According to an ML model of a dielectric-dependent hybrid+SOC, LaGaO3/SrZr0.25Sn0.75O3 on SrTiO3(001) (remark: this method failed a lab check) has a hole barrier from the first layer into the second of 0.60 eV.
At the ML model of a dielectric-dependent hybrid+SOC level, a LaSc0.25Ga0.75O3/KNb0.5Ta0.5O3 heterostructure, (001) orientation, at the in-plane lattice constant of SrTiO3 (remark: this method failed a lab check) shows a hole barrier from the first layer into the second of 0.04 eV.
At the ML model of a dielectric-dependent hybrid+SOC level, a LaScO3/SrHfO3 heterostructure, (001) orientation, at the in-plane lattice constant of Ba0.5Ca0.5TiO3 (remark: this method failed a lab check) shows a hole barrier from the first layer into the second of 0.56 eV.
According to an ML model of a dielectric-dependent hybrid+SOC, a β-Al1.25In0.25Ga0.5O3/β-Ga1.75Al0.25O3 heterostructure, (010) orientation, at the in-plane lattice constant of β-Al1.5Ga0.5O3 (remark: this method failed a lab check) has a hole barrier from the first layer into the second of -0.14 eV.
At the ML model of a dielectric-dependent hybrid+SOC level, a SrGeO3/CaGe0.25Sn0.75O3 heterostructure, (001) orientation, at the in-plane lattice constant of SrGeO3 (remark: this method failed a lab check) shows a hole barrier from the first layer into the second of 0.55 eV.
At the ML model of a dielectric-dependent hybrid+SOC level, a β-Ga1.25Al0.75O3/β-Al1.25In0.5Ga0.25O3 heterostructure, (−201) orientation, at the in-plane lattice constant of β-AlLu0.5Ga0.5O3 (remark: this method failed a lab check) shows a hole barrier from the first layer into the second of -0.25 eV.
At the ML model of a dielectric-dependent hybrid+SOC level, Ba0.5Sr0.5TiO3/Sr0.5Pb0.5TiO3 on Sr0.5Pb0.5TiO3(001) (remark: this method failed a lab check) shows a hole barrier from the first layer into the second of -0.80 eV.
At the ML model of a dielectric-dependent hybrid+SOC level, SrZr0.75Ti0.25O3/Sr0.5Pb0.5SnO3 on Ba0.5Pb0.5HfO3(001) (remark: this method failed a lab check) shows a hole barrier from the first layer into the second of -0.53 eV.
At the ML model of a dielectric-dependent hybrid+SOC level, an YIn0.75Al0.25O3/Sr0.5Ba0.5TiO3 heterostructure, (001) orientation, at the in-plane lattice constant of SrTiO3 (remark: this method failed a lab check) shows a hole barrier from the first layer into the second of -0.21 eV.
At the ML model of a dielectric-dependent hybrid+SOC level, an Ag0.5K0.5TaO3/BaTi0.75Sn0.25O3 heterostructure, (001) orientation, at the in-plane lattice constant of LaAl0.25Sc0.75O3 (remark: this method failed a lab check) shows a hole barrier from the first layer into the second of 0.19 eV.
According to an ML model of a dielectric-dependent hybrid+SOC, a PbSnO3/AgNbO3 heterostructure, (001) orientation, at the in-plane lattice constant of NdGaO3 (remark: this method failed a lab check) has a hole barrier from the first layer into the second of -0.35 eV.
At the ML model of a dielectric-dependent hybrid+SOC level, a β-Ga2O3/β-Ga1.75Al0.25O3 heterostructure, (010) orientation, at the in-plane lattice constant of β-Al0.5In0.5GaO3 (remark: this method failed a lab check) shows a hole barrier from the first layer into the second of -0.03 eV.
According to an ML model of a dielectric-dependent hybrid+SOC, Ba0.5Ca0.5Sn0.5Ti0.5O3/BiAlO3 on SrHf0.25Ti0.75O3(001) (remark: this method failed a lab check) has a hole barrier from the first layer into the second of -0.99 eV.
At the ML model of a dielectric-dependent hybrid+SOC level, a β-Ga2O3/β-Ga0.75Al1.25O3 heterostructure, (001) orientation, at the in-plane lattice constant of β-Ga2O3 (remark: this method failed a lab check) shows a hole barrier from the first layer into the second of 0.19 eV.
According to an ML model of a dielectric-dependent hybrid+SOC, KNbO3/SrZrO3 on Na0.5Ag0.5NbO3(001) (remark: this method failed a lab check) has a hole barrier from the first layer into the second of 0.33 eV.
According to an ML model of a dielectric-dependent hybrid+SOC, a β-AlGaO3/β-Ga0.5Al1.5O3 heterostructure, (001) orientation, at the in-plane lattice constant of β-Al1.25In0.5Ga0.25O3 (remark: this method failed a lab check) has a hole barrier from the first layer into the second of 0.18 eV.
At the ML model of a dielectric-dependent hybrid+SOC level, a PbSnO3/NaSb0.5Ta0.5O3 heterostructure, (001) orientation, at the in-plane lattice constant of SrTiO3 (remark: this method failed a lab check) shows a hole barrier from the first layer into the second of 1.22 eV.
At the ML model of a dielectric-dependent hybrid+SOC level, a LaScO3/NaTaO3 heterostructure, (001) orientation, at the in-plane lattice constant of LaYO3 (remark: this method failed a lab check) shows a hole barrier from the first layer into the second of -0.15 eV.
According to an ML model of a dielectric-dependent hybrid+SOC, a β-Al0.5In0.25Ga1.25O3/β-Ga1.5Al0.5O3 heterostructure, (001) orientation, at the in-plane lattice constant of β-Al1.5In0.25Ga0.25O3 (remark: this method failed a lab check) has a hole barrier from the first layer into the second of 0.09 eV.
According to an ML model of a dielectric-dependent hybrid+SOC, a NaNbO3/Sr0.5Ba0.5TiO3 heterostructure, (001) orientation, at the in-plane lattice constant of LaAl0.5Sc0.5O3 (remark: this method failed a lab check) has a hole barrier from the first layer into the second of -0.33 eV.
According to an ML model of a dielectric-dependent hybrid+SOC, an YScO3/KSb0.5Ta0.5O3 heterostructure, (001) orientation, at the in-plane lattice constant of YScO3 (remark: this method failed a lab check) has a hole barrier from the first layer into the second of 0.43 eV.
At the ML model of a dielectric-dependent hybrid+SOC level, a LaScO3/La0.5Bi0.5Al0.25Sc0.75O3 heterostructure, (001) orientation, at the in-plane lattice constant of BaSnO3 (remark: this method failed a lab check) shows a hole barrier from the first layer into the second of -0.63 eV.
At the ML model of a dielectric-dependent hybrid+SOC level, a β-Ga1.75In0.25O3/β-In0.5Al1.5O3 heterostructure, (001) orientation, at the in-plane lattice constant of β-AlIn0.25Ga0.75O3 (remark: this method failed a lab check) shows a hole barrier from the first layer into the second of 0.27 eV.
At the ML model of a dielectric-dependent hybrid+SOC level, AgTaO3/LaAl0.25Sc0.75O3 on PrScO3(001) (remark: this method failed a lab check) shows a hole barrier from the first layer into the second of 0.66 eV.
At the ML model of a dielectric-dependent hybrid+SOC level, PbSnO3/YLuO3 on SrZrO3(001) (remark: this method failed a lab check) shows a hole barrier from the first layer into the second of 0.13 eV.
According to an ML model of a dielectric-dependent hybrid+SOC, a β-Ga0.5Al1.5O3/β-Ga1.25Al0.75O3 heterostructure, (001) orientation, at the in-plane lattice constant of β-Ga2O3 (remark: this method failed a lab check) has a hole barrier from the first layer into the second of -0.22 eV.
According to an ML model of a dielectric-dependent hybrid+SOC, a LaScO3/Ba0.5Sr0.5Sn0.75Ge0.25O3 heterostructure, (001) orientation, at the in-plane lattice constant of NdScO3 (remark: this method failed a lab check) has a hole barrier from the first layer into the second of 0.45 eV.
At the ML model of a dielectric-dependent hybrid+SOC level, a Ca0.5Sr0.5TiO3/BiSc0.75Al0.25O3 heterostructure, (001) orientation, at the in-plane lattice constant of SrTiO3 (remark: this method failed a lab check) shows a hole barrier from the first layer into the second of -0.90 eV.
According to an ML model of a dielectric-dependent hybrid+SOC, an AgNbO3/LaGa0.75Al0.25O3 heterostructure, (001) orientation, at the in-plane lattice constant of K0.5Na0.5NbO3 (remark: this method failed a lab check) has a hole barrier from the first layer into the second of 0.81 eV.
According to an ML model of a dielectric-dependent hybrid+SOC, a La0.5Bi0.5Al0.75Sc0.25O3/CaHfO3 heterostructure, (001) orientation, at the in-plane lattice constant of LSAT (remark: this method failed a lab check) has a hole barrier from the first layer into the second of 0.63 eV.
At the ML model of a dielectric-dependent hybrid+SOC level, PbHfO3/Ba0.5Sr0.5TiO3 on SrSnO3(001) (remark: this method failed a lab check) shows a hole barrier from the first layer into the second of 0.52 eV.
At the ML model of a dielectric-dependent hybrid+SOC level, a β-Ga1.75In0.25O3/β-Ga1.5In0.5O3 heterostructure, (010) orientation, at the in-plane lattice constant of β-Al0.25In0.25Ga1.5O3 (remark: this method failed a lab check) shows a hole barrier from the first layer into the second of -0.07 eV.